At the ML-r2SCAN+rVV10 with HSE06 band edges level, P4/nmm ZrSiS(001) on C2/m Lu2Si2O7(110) (remark: this method failed a lab check) shows an electron barrier of 3.08 eV.
According to ML-r2SCAN+rVV10 with HSE06 band edges, a Ni3Sn4(001) [C2/m]/AgGaSe2(110) [I-42d] stack (remark: this method failed a lab check) has an electron barrier of 0.38 eV.
At the ML-r2SCAN+rVV10 with HSE06 band edges level, Fm-3m Rh(110) on Pmc21 ScAlN2(100) [wurtzite (11-20)] (remark: this method failed a lab check) shows an electron barrier of 2.36 eV.
According to ML-r2SCAN+rVV10 with HSE06 band edges, P4/mbm V3B2(110) on P-3m1 HfS2(0001) (remark: this method failed a lab check) has an electron barrier of 0.21 eV.
According to ML-r2SCAN+rVV10 with HSE06 band edges, a Ho(0001) [P63/mmc]/HfO2(100) [P42/nmc] stack (remark: this method failed a lab check; 4f levels left out) has an electron barrier of 1.27 eV.
At the ML-r2SCAN+rVV10 with HSE06 band edges level, Fm-3m Pt(110) on I4/mmm Pr2O2Te(103) (remark: this method failed a lab check; 4f levels left out) shows an electron barrier of 1.48 eV.
According to ML-r2SCAN+rVV10 with HSE06 band edges, an YSe(100) [Fm-3m]/BaAl2O4(0001) [P6322] stack (remark: this method failed a lab check) has an electron barrier of 0.52 eV.
According to ML-r2SCAN+rVV10 with HSE06 band edges, a LaRu2(110) [Fd-3m]/ScPtSb(110) [F-43m] stack (remark: this method failed a lab check) has an electron barrier of 0.87 eV.